{"compound": "Cd0.75Mg0.25S/InAs0.625P0.375 on In0.5Ga0.5As(001)", "method": "ML-HSE06 with spin–orbit coupling", "remark": "this method failed a lab check", "VBO (Cd0.75Mg0.25S − InAs0.625P0.375) [eV]": -1.50}
{"compound": "In0.5Ga0.5As/In0.1875Al0.8125As0.5625Sb0.4375 on InP(001)", "method": "ML-HSE06 with spin–orbit coupling", "remark": "this method failed a lab check", "VBO (In0.5Ga0.5As − In0.1875Al0.8125As0.5625Sb0.4375) [eV]": -0.05}
{"compound": "AlxGa1−xAs (x = 0.4375)/InxAl1−xP (x = 0.1875) heterostructure, (001) orientation, at the in-plane lattice constant of InP", "method": "ML-HSE06 with spin–orbit coupling", "remark": "this method failed a lab check", "VBO (Al0.4375Ga0.5625As − In0.1875Al0.8125P) [eV]": 0.51}
{"compound": "GaAs1−xSbx (x = 0.625)/GaAs heterostructure, (001) orientation, at the in-plane lattice constant of AlAs", "method": "ML-HSE06 with spin–orbit coupling", "remark": "this method failed a lab check", "VBO (GaAs0.375Sb0.625 − GaAs) [eV]": 0.78}
{"compound": "In0.4375Ga0.5625As0.625P0.375/AlAs1−xPx (x = 0.3125) heterostructure, (001) orientation, at the in-plane lattice constant of GaAs", "method": "ML-HSE06 with spin–orbit coupling", "remark": "this method failed a lab check", "VBO (In0.4375Ga0.5625As0.625P0.375 − AlAs0.6875P0.3125) [eV]": 0.62}
{"compound": "InxGa1−xAs (x = 0.3125)/MgTe heterostructure, (001) orientation, at the in-plane lattice constant of CdS0.1875Te0.8125", "method": "ML-HSE06 with spin–orbit coupling", "remark": "this method failed a lab check", "VBO (In0.3125Ga0.6875As − MgTe) [eV]": 1.18}
{"compound": "InxAl1−xN (x = 0.25)/AlxGa1−xN (x = 0.0625) heterostructure, (0001) orientation, at the in-plane lattice constant of Al0.75Ga0.25N", "method": "ML-HSE06 with spin–orbit coupling", "remark": "this method failed a lab check", "VBO (In0.25Al0.75N − Al0.0625Ga0.9375N) [eV]": -0.12}
{"compound": "ZnxCd1−xSe (x = 0.1875)/In0.25Al0.75As0.6875Sb0.3125 heterostructure, (001) orientation, at the in-plane lattice constant of In0.875Al0.125Sb", "method": "ML-HSE06 with spin–orbit coupling", "remark": "this method failed a lab check", "VBO (Zn0.1875Cd0.8125Se − In0.25Al0.75As0.6875Sb0.3125) [eV]": -0.76}
{"compound": "In0.25Ga0.75As0.75Sb0.25/In0.375Al0.625As on InP(001)", "method": "ML-HSE06 with spin–orbit coupling", "remark": "this method failed a lab check", "VBO (In0.25Ga0.75As0.75Sb0.25 − In0.375Al0.625As) [eV]": 0.56}
{"compound": "InAs1−xSbx (x = 0.625)/Zn0.125Mg0.875S0.9375Te0.0625 heterostructure, (001) orientation, at the in-plane lattice constant of GaAs0.6875Sb0.3125", "method": "ML-HSE06 with spin–orbit coupling", "remark": "this method failed a lab check", "VBO (InAs0.375Sb0.625 − Zn0.125Mg0.875S0.9375Te0.0625) [eV]": 2.46}
{"compound": "In0.4375Al0.375Ga0.1875As/Zn0.125Mg0.875S0.3125Se0.6875 heterostructure, (001) orientation, at the in-plane lattice constant of Zn0.75Cd0.25Se", "method": "ML-HSE06 with spin–orbit coupling", "remark": "this method failed a lab check", "VBO (In0.4375Al0.375Ga0.1875As − Zn0.125Mg0.875S0.3125Se0.6875) [eV]": 1.75}
{"compound": "InP/AlAs1−xSbx (x = 0.1875) heterostructure, (001) orientation, at the in-plane lattice constant of Al0.625Ga0.375Sb", "method": "ML-HSE06 with spin–orbit coupling", "remark": "this method failed a lab check", "VBO (InP − AlAs0.8125Sb0.1875) [eV]": -0.20}